Task: estimate the ML-r²SCAN+rVV10 with HSE06 band edges result for a cubic SrF$_{2}$ (111)/orthorhombic Ag$_{3}$PO$_{4}$ (100) junction.
Answer: band offset VBM(SrF$_{2}$) − VBM(Ag$_{3}$PO$_{4}$) -3.04 eV

Task: estimate the ML-r²SCAN on a learned potential's paths result for migration of the Cu interstitial in Al$_{3}$Co$_{2}$Cu$_{17}$ [P4$_{2}$/mcm] (path: the easiest).
Answer: E$_{mig}$ 0.17 eV

Q: What does ML-r²SCAN with HSE06 band edges give for Pt at the Nb position in NbO(AsO$_{4}$) [P4/n] (remark: further charges may be stable)?
A: The ε(0/-1) − E$_{v}$ is 2.40 eV.

Q: What does ML-r²SCAN+rVV10 give for C$_{2}$F$_{7}$Sc$_{2}$Cl$_{3}$ [P$\bar{1}$]?
A: The modulus of rigidity (G) is 9.7 GPa.

Q: What does ML-r²SCAN+rVV10 with HSE06 band edges give for Ti on Al's site in Al2GeTe [I-42d] (remark: further charges may be stable)?
A: The ε(+1/0) − E$_{v}$ is 0.43 eV.

Q: What does ML-DFT-r2SCAN give for Ti$_{6}$Ni$_{5}$Zn(201) [C2/m]?
A: The surface energy σ is 2.05 J/m².

Q: What does ML-r²SCAN+rVV10 give for amorphous 69.9TiO$_{2}$-22.7Ga$_{2}$O$_{3}$-7.4GeO$_{2}$ (mol%) (remark: a learned potential made the glass)?
A: The volumetric mass density is 4.34 g/cm3.

Q: What does ML-DFT-r2SCAN give for amorphous Ta53Ca28Zr11Ti8 oxide (remark: a learned potential made the glass)?
A: The DC dielectric constant is 18.0.